Machine-learning estimates, not calculations

Calculations on the I-W pair (I_As–W_Ga) in ZB GaAs with estimated DFT-HSE06 yield an Eb (positive if bound) for (I_As–W_Ga)• formed from I_As•• + W_Ga′ of 1.21 eV. With estimated DFT-HSE06, we obtain for Sr on Si's site next to interstitial K in α-quartz SiO2 (space group P3221) an Eb (positive if bound) for n-type limit, EF = Ec of 0.31 eV. Calculations on the Al-Sr pair (Al_Si–Sr_Si) in sinoite (Si₂N₂O) with ML-predicted DFT-HSE06 (remark: shallow levels aren't counted) yield a double acceptor level (1-/2-) above Ev of 2.63 eV. With surrogate DFT-HSE06, we obtain for Mg on Si's site next to interstitial Fe in diamond cubic Si (space group Fd-3m) (remark: shallow levels aren't counted) a donor level (1+/0) above Ev of 0.23 eV.